formula & theory & remark & static dielectric constant \\
\hline
melt-quenched amorphous Sn$_{0.47}$As$_{0.39}$Sb$_{0.14}$ & ML-DFT (r2SCAN) & a learned potential made the glass & 30.1 \\
melt-quenched amorphous Ge$_{0.21}$Te$_{0.23}$Se$_{0.35}$S$_{0.21}$ & ML-DFT (r2SCAN) & a learned potential made the glass & 10.3 \\
melt-quenched amorphous LaYAlO$_{x}$N$_{y}$ (La:Y:Al = 57:25:18, O:N = 52:48) & ML-DFT (r2SCAN) & a learned potential made the glass & 25.0 \\
melt-quenched amorphous AlSiPbO$_{x}$N$_{y}$ (Al:Si:Pb = 53:34:13, O:N = 50:50) & ML-DFT (r2SCAN) & a learned potential made the glass & 10.7 \\
melt-quenched amorphous Zr$_{0.61}$Ti$_{0.33}$Si$_{0.06}$O$_{2}$ & ML-DFT (r2SCAN) & a learned potential made the glass & 23.5 \\
melt-quenched amorphous Ge$_{0.41}$As$_{0.37}$Te$_{0.22}$ & ML-DFT (r2SCAN) & a learned potential made the glass & 24.3 \\
melt-quenched amorphous Si$_{0.57}$Zr$_{0.43}$O$_{2}$ & ML-DFT (r2SCAN) & a learned potential made the glass & 9.1 \\
melt-quenched amorphous W$_{0.18}$P$_{0.06}$Te$_{0.1}$Se$_{0.66}$ & ML-DFT (r2SCAN) & a learned potential made the glass & 12.5 \\
melt-quenched amorphous Si$_{0.48}$Na$_{0.26}$P$_{0.16}$Ba$_{0.1}$O$_{1.59}$ & ML-DFT (r2SCAN) & a learned potential made the glass & 6.05 \\
amorphous Sn44W19B19Si18 oxide & ML-DFT (r2SCAN) & a learned potential made the glass & 9.2 \\
melt-quenched amorphous ZrAlHfO$_{x}$N$_{y}$ (Zr:Al:Hf = 64:23:13, O:N = 67:33) & ML-DFT (r2SCAN) & a learned potential made the glass & 23.3 \\
melt-quenched amorphous Hf$_{0.54}$Ta$_{0.37}$La$_{0.09}$O$_{2.14}$ & ML-DFT (r2SCAN) & a learned potential made the glass & 19.4 \\
melt-quenched amorphous Zr$_{0.25}$Te$_{0.32}$Se$_{0.43}$ & ML-DFT (r2SCAN) & a learned potential made the glass & 22.2 \\
melt-quenched amorphous As$_{0.42}$Se$_{0.27}$S$_{0.31}$ & ML-DFT (r2SCAN) & a learned potential made the glass & 9.9 \\
amorphous Hf70Mg16Ba14 oxynitride with 15% N & ML-DFT (r2SCAN) & a learned potential made the glass & 17.9 \\
amorphous Zn53Ga19Ir15Sn13 oxide & ML-DFT (r2SCAN) & a learned potential made the glass & 13.9 \\